Learned estimates of DFT results for materials that may not exist (not first-principles results).

compound, symmetry, case, theory, remark, result
Hf6CdSb2, P-62m, "Sb and Cd on each other's sites, charge: 0", ML-r2SCAN+rVV10, -, energy to exchange two nearby atoms 0.81 eV
In₀.₀₆₂₅Al₀.₇₅Ga₀.₁₈₇₅As₀.₅₆₂₅P₀.₄₃₇₅/In₀.₂₅Al₀.₇₅As (substrate: GaAs₀.₁₈₇₅Sb₀.₈₁₂₅(001)), -, -, ML-HSE06+SOC, this method failed a lab check, electron barrier from the first layer into the second 0.26 eV
"tetragonal BaTe₂(112) on a tetragonal CoF₂(110) substrate, fit 4", -, -, ML-r2SCAN+rVV10, this method failed a lab check, work of separation 0.93 J/m²
monolayer MoSe₂–Sn₀.₇Si₀.₃O₂ interface, -, -, ML-r2SCAN with hybrid band edges, a learned potential made the glass; this method failed a lab check, electron barrier -1.11 eV